According to ML-HSE06+SOC, the Zn0.25Cd0.5625Mg0.1875Se/GaAs0.5Sb0.5 heterojunction (substrate: InP(001)) (remark: this method failed a lab check) has a hole barrier from the first layer into the second of -1.38 eV.
According to ML-HSE06+SOC, In0.125Ga0.875P/In0.5625Al0.4375P on GaAs(110) (remark: this method failed a lab check) has a hole barrier from the first layer into the second of 0.29 eV.
According to ML-HSE06+SOC, the MgS0.9375Se0.0625/Si0.78125Ge0.125Sn0.09375 heterojunction (substrate: Si0.75Ge0.25(001)) (remark: this method failed a lab check) has a hole barrier from the first layer into the second of -2.27 eV.
According to ML-HSE06+SOC, the Hg0.625Mg0.375Te/Hg0.4375Mg0.5625Te heterojunction (substrate: MgTe(001)) (remark: this method failed a lab check) has a hole barrier from the first layer into the second of 0.21 eV.
At the ML-HSE06+SOC level, the In0.875Ga0.125Sb/In0.625Al0.375Sb heterojunction (substrate: InAs0.5Sb0.5(001)) (remark: this method failed a lab check) shows a hole barrier from the first layer into the second of 0.23 eV.
According to ML-HSE06+SOC, the Al0.625Ga0.375P/Al0.25Ga0.75As0.3125P0.6875 heterojunction (substrate: InAs(001)) (remark: this method failed a lab check) has a hole barrier from the first layer into the second of -0.25 eV.
According to ML-HSE06+SOC, the In0.75Ga0.25As/CdS0.9375Te0.0625 heterojunction (substrate: GaAs(001)) (remark: this method failed a lab check) has a hole barrier from the first layer into the second of 1.21 eV.
At the ML-HSE06+SOC level, the In0.9375Al0.0625As0.875Sb0.125/In0.875Ga0.125As0.5625Sb0.4375 heterojunction (substrate: GaP(001)) (remark: this method failed a lab check) shows a hole barrier from the first layer into the second of -0.37 eV.
At the ML-HSE06+SOC level, In0.0625Ga0.9375As0.875Sb0.125/Al0.0625Ga0.9375P on AlAs0.3125P0.6875(001) (remark: this method failed a lab check) shows a hole barrier from the first layer into the second of 0.84 eV.
At the ML-HSE06+SOC level, the CdTe/Hg0.125Cd0.875Te heterojunction (substrate: CdTe(001)) (remark: this method failed a lab check) shows a hole barrier from the first layer into the second of -0.07 eV.
According to ML-HSE06+SOC, In0.8125Ga0.1875As0.625Sb0.375/InP on InAs(001) (remark: this method failed a lab check) has a hole barrier from the first layer into the second of 0.63 eV.
At the ML-HSE06+SOC level, CdTe/Hg0.6875Mg0.3125Te on Zn0.0625Cd0.9375Te(110) (remark: this method failed a lab check) shows a hole barrier from the first layer into the second of -0.16 eV.
At the ML-HSE06+SOC level, Si0.15625Ge0.71875Sn0.125/Si0.71875Ge0.28125 on Si(110) (remark: this method failed a lab check) shows a hole barrier from the first layer into the second of 0.89 eV.
At the ML-HSE06+SOC level, the InSb/Si0.1875Ge0.6875Sn0.125 heterojunction (substrate: Ge(110)) (remark: this method failed a lab check) shows a hole barrier from the first layer into the second of 0.79 eV.
According to ML-HSE06+SOC, the Al0.75Ga0.25N/In0.1875Al0.0625Ga0.75N heterojunction (substrate: ZnO(0001)) (remark: this method failed a lab check) has a hole barrier from the first layer into the second of -0.44 eV.
At the ML-HSE06+SOC level, the GaN/In0.0625Al0.4375Ga0.5N heterojunction (substrate: AlN(0001)) (remark: this method failed a lab check) shows a hole barrier from the first layer into the second of 0.24 eV.
At the ML-HSE06+SOC level, the Ge/Si0.5625Ge0.4375 heterojunction (substrate: Si0.5Ge0.5(001)) (remark: this method failed a lab check) shows a hole barrier from the first layer into the second of 0.57 eV.
According to ML-HSE06+SOC, the In0.0625Ga0.9375As/In0.5Al0.0625Ga0.4375As heterojunction (substrate: InP(001)) (remark: this method failed a lab check) has a hole barrier from the first layer into the second of 0.18 eV.
According to ML-HSE06+SOC, the Al0.8125Ga0.1875As0.4375P0.5625/GaP0.5Sb0.5 heterojunction (substrate: GaAs0.75P0.25(001)) (remark: this method failed a lab check) has a hole barrier from the first layer into the second of -1.20 eV.
According to ML-HSE06+SOC, the In0.5Al0.5As/Al0.1875Ga0.8125As0.5625Sb0.4375 heterojunction (substrate: In0.75Al0.25As(110)) (remark: this method failed a lab check) has a hole barrier from the first layer into the second of -0.54 eV.
At the ML-HSE06+SOC level, the Ge/In0.75Ga0.25P heterojunction (substrate: InP(001)) (remark: this method failed a lab check) shows a hole barrier from the first layer into the second of 0.97 eV.
According to ML-HSE06+SOC, the GaP0.375As0.625/Al0.25Ga0.75As0.8125P0.1875 heterojunction (substrate: In0.125Ga0.875P(001)) (remark: this method failed a lab check) has a hole barrier from the first layer into the second of 0.04 eV.
According to ML-HSE06+SOC, the GaSb/Cd0.8125Mg0.1875S0.4375Se0.5625 heterojunction (substrate: GaSb(001)) (remark: this method failed a lab check) has a hole barrier from the first layer into the second of 1.71 eV.
According to ML-HSE06+SOC, In0.6875Ga0.3125As0.875Sb0.125/In0.8125Al0.1875As0.75Sb0.25 on GaAs0.3125Sb0.6875(001) (remark: this method failed a lab check) has a hole barrier from the first layer into the second of -0.10 eV.